Estimates for ideal, clean interfaces

1. cubic HfN (100) grown on cubic YSe (100): ML-r²SCAN+rVV10 separation work 0.9 J m⁻²